A fitted model's guesses for known or invented materials (not calculations).

## LiZnCu2Sn4 (space group #123)
ML-r2SCAN meta-GGA results
interband ε2 (1 eV): 49

## Hf6Sc3Te4Rh3 (space group #6)
ML-r2SCAN meta-GGA results
interband ε2 (1 eV): 24

## Zr3TiGa4Fe8 (space group P-4)
ML-r2SCAN meta-GGA results
interband ε2 (1 eV): 33

## Sr2Au2Si (space group C2/m)
ML-r2SCAN meta-GGA results
interband ε2 (1 eV): 27

## YZrNbBi3 (space group #11)
ML-r2SCAN meta-GGA results
interband ε2 (1 eV): 24

## NdCu4Fe (space group F-43m)
ML-r2SCAN meta-GGA results
interband ε2 (1 eV): 43

## Y2In2S (space group #166)
ML-r2SCAN meta-GGA results
interband ε2 (1 eV): 22

## HfMg4Ti5Nb3Mo (space group #62)
ML-r2SCAN meta-GGA results
interband ε2 (1 eV): 48

## Sc2PdIn3 (space group #166)
ML-r2SCAN meta-GGA results
interband ε2 (1 eV): 23

## SnAg8Ga2 (space group #12)
ML-r2SCAN meta-GGA results
interband ε2 (1 eV): 41

## Y2Pt8V (space group Amm2)
ML-r2SCAN meta-GGA results
interband ε2 (1 eV): 49

## Ta2Rh9In (space group #123)
ML-r2SCAN meta-GGA results
interband ε2 (1 eV): 52

## Np4YTe5 (space group #139)
ML-r2SCAN+rVV10 results
interband ε2 (1 eV): 13

## Ca6InMo15Pt15 (space group #139)
ML-r2SCAN meta-GGA results
interband ε2 (1 eV): 45

## Ca2CuAu3 (space group #69)
ML-r2SCAN meta-GGA results
interband ε2 (1 eV): 8

## ScMgPd4In2 (space group #166)
ML-r2SCAN meta-GGA results
interband ε2 (1 eV): 18